| crystal | space group | functional | resistivity–mean free path product (ρλ) [×10⁻¹⁶ Ω m²] |
|---|---|---|---|
| orthorhombic Y2ScRhGa3Li2 | Cmmm | ML-r2SCAN | 19.9 |
| monoclinic Ta5V7Co7Ni7Rh7W | Pm | ML-r2SCAN | 22.5 |
| tetragonal Y2IrCu3Ti4 | P-4m2 | ML-r2SCAN | 18.5 |
| Zr6CoZn2 | P-62m | ML-r2SCAN | 14.7 |
| monoclinic Y3Cu7Pd4 | C2/m | ML-r2SCAN | 17.7 |
| trigonal Sn2MoSe2Cu4 | P3m1 | ML-r2SCAN+rVV10 | 27.0 |
| monoclinic Co2RhPt8 | C2/m | ML-r2SCAN | 11.0 |
| hexagonal Pd4CuC3 | P63/mmc | ML-r2SCAN | 13.2 |
| orthorhombic La2Y3Mg5Sn3 | Cmc21 | ML-r2SCAN | 44.2 |
| trigonal Zr4VFe6Al | P-3m1 | ML-r2SCAN | 24.3 |
| hexagonal Sc3PtRu3Ge2 | P-62m | ML-r2SCAN | 20.9 |
| cubic Hf2Ni6C | Fm-3m | ML-r2SCAN | 22.8 |
| monoclinic CaPd2CuAs | P21/c | ML-r2SCAN | 21.0 |
| trigonal CaAlGe2 | P-3m1 | ML-r2SCAN | 109 |
| La2Ir2Fe | Immm | ML-r2SCAN | 19.2 |
| orthorhombic V6Fe6Ni3Ir | Fmm2 | ML-r2SCAN | 16.0 |